# Properties predicted by machine learning for known or invented materials (not calculations)

compound; symmetry; system; functional; remark; result
amorphous SiO₂-Al₂O₃-SrO-Y₂O₃ (molar ratio 61.3:18.4:16:4.3); -; -; ML-hybrid DFT (HSE06); a learned potential made the glass; predicted energy gap including band tails 5.61 eV
molybdenum; Im3̄m, no. 229; dilute La impurity; ML-DFT (r2SCAN); -; dissolution energy from the elemental solute 3.39 eV
strontium tin oxide; Pnma, no. 62; Sb dopant on a Sn site (Sb_Sn), at the allowed chemical potentials that minimize its formation energy; ML-r2SCAN with HSE06 band edges; further charges may be stable; midgap formation energy -1.30 eV
Ga₂HgS₂; R3̄m, no. 166; -; ML-r2SCAN+rVV10; -; effective hole mass 0.48 m_e
Au(111) on Cu(111); -; -; ML-r2SCAN+rVV10; this method failed a lab check; work of separation 2.89 J/m2
amorphous Li₂O-TiO₂ (molar ratio 75.4:24.6); -; -; ML-r2SCAN+rVV10; a learned potential made the glass; formation energy E_f -2.48 eV atom⁻¹
FeGe contact on InP(001); -; -; ML-DFT (r2SCAN); -; γ_int 1.34 J/m2
Sc4GaGeO; Cmcm; (021) surface; ML-DFT (r2SCAN); -; surface energy σ 1.29 J/m2
Sr2AgAsI2; P63/mmc; -; ML-r2SCAN+D4; -; modulus of rigidity 14.0 GPa
La₂Ni₃ contact on 6H-SiC(0001̄); -; -; ML-DFT (r2SCAN); -; γ_int 0.85 J/m2
interface of AlP₀.₆₈₇₅As₀.₃₁₂₅ with Al₀.₈₇₅Ga₀.₁₂₅As₀.₆₈₇₅P₀.₃₁₂₅ (substrate: AlAs₀.₁₂₅P₀.₈₇₅(001)); -; -; ML-HSE06 + SOC; this method failed a lab check; conduction band discontinuity ΔE_c (positive if higher in Al₀.₈₇₅Ga₀.₁₂₅As₀.₆₈₇₅P₀.₃₁₂₅) 0.12 eV
Hf4Re2PtRh; P21/m; -; ML-DFT (r2SCAN); -; predicted band-gap energy 0.00 eV